# Predictions of a model fitted to DFT (not simulated directly)

According to ML-r2SCAN+rVV10, germanium-selenium-sulfur glass (45 at.% Ge, 26 at.% Se and 29 at.% S) (remark: a learned potential made the glass) has a formation energy of -0.17 eV/atom.
According to ML-r2SCAN+rVV10, ZnSiAs2(110) covered by HfSe2(0001) (remark: this method failed a lab check) has a work of separation of 0.23 J/m².
According to ML-r2SCAN+rVV10 with HSE06 band edges, monolayer GaTe/Mg(10-10) (remark: this method failed a lab check) has an electron barrier of 0.38 eV.
At the ML-r2SCAN level, Ba2Pd4ZnAl3 (P6/mmm, no. 191) shows a plasma frequency of 4.55 eV.